Gd1 Ru4 Sn6 [I-42m]; ML-DFT-r2SCAN; modulus of elasticity in shear: 63 GPa